These calculated values have been blurred a little, so none is exact

Formula, System, Method, Result
monoclinic HfO2, Zr-on-Hf substitution neighboring a La-on-Hf substitution (Zr_Hf–La_Hf), approximate HSE06 hybrid DFT, charge-state transition level (2+/+) under the CBM 5.66 eV
corundum Al2O3, "Ag_i diffusion, q = +2, unpaired electrons: 1", approximate HSE06 hybrid DFT, 3D migration energy barrier Em 1.76 eV